monoclinic Hf3 Sc2 Si3 in C2/m / ML-r2SCAN meta-GGA / formation energy -0.74 eV/atom
LaCu2Zn in R-3m / ML-r2SCAN meta-GGA / formation energy -0.24 eV/atom
monoclinic Ca2 Cr3 Mo4 Na3 O27 V3 in C2/m / ML-r2SCAN meta-GGA / formation energy -2.46 eV/atom
orthorhombic Ca2 Cu2 In1 in Immm / ML-DFT (PBEsol) / formation energy -0.27 eV/atom